Surrogate-model predictions

L21 Co2FeAl(100) covered by fcc Cu(111) | ML-estimated r2SCAN+rVV10 | work per unit area to separate the interface into two free surfaces: 3.53 J/m2
spinel Co3O4(100) covered by tetragonal MnAl(001) | ML-estimated r2SCAN+rVV10 (remark: this method failed a lab check: work of separation) | work per unit area to separate the interface into two free surfaces: 3.53 J/m2
fcc Au(110) covered by orthorhombic PtSi(101) | ML-estimated r2SCAN+rVV10 | work per unit area to separate the interface into two free surfaces: 2.65 J/m2
orthorhombic PtO2(100) covered by bcc Ta(100) | ML-estimated r2SCAN+rVV10 (remark: this method failed a lab check: work of separation) | work per unit area to separate the interface into two free surfaces: 5.34 J/m2
C2/m Ni3Sn4(001) on Pbcn FeAl3Si2(001) | ML-estimated r2SCAN+rVV10 | work per unit area to separate the interface into two free surfaces: 2.28 J/m2
orthorhombic Sb2Se3(101) covered by hexagonal Hf5Si3(10-10) | ML-estimated r2SCAN+rVV10 (remark: this method failed a lab check: work of separation) | work per unit area to separate the interface into two free surfaces: 2.72 J/m2
Pmn21 WTe2(001) on P63/mmc Tm(10-11) | ML-estimated r2SCAN+rVV10 | work per unit area to separate the interface into two free surfaces: 2.02 J/m2
I-43m Pd16S7(110) on Fm-3m Cu(100) | ML-estimated r2SCAN+rVV10 | work per unit area to separate the interface into two free surfaces: 2.97 J/m2
Pm-3m ThRh3(110) on P4/mmm CuAu(001) | ML-estimated r2SCAN+rVV10 | work per unit area to separate the interface into two free surfaces: 4.16 J/m2
rhombohedral RbIO3(11-20) covered by fcc Ag(110) | ML-estimated r2SCAN+rVV10 (remark: this method failed a lab check: work of separation) | work per unit area to separate the interface into two free surfaces: 0.66 J/m2
cubic ScS(100) covered by trigonal IrGe4(0001) | ML-estimated r2SCAN+rVV10 | work per unit area to separate the interface into two free surfaces: 1.52 J/m2
trigonal HfSe2(0001) covered by delafossite PtCoO2(0001) | ML-estimated r2SCAN+rVV10 (remark: this method failed a lab check: work of separation) | work per unit area to separate the interface into two free surfaces: 2.18 J/m2